# A fitted model's guesses for possibly hypothetical materials (not calculations)

ML-r2SCAN predicts that a GaSr₂SbN₄(010) slab (No. 31) has a position of filled surface states above the valence band edge of 0.12 eV. ML-r2SCAN predicts that the (010) surface of CaSeS4 (Cmce) has a position of filled surface states above the valence band edge of 0.18 eV.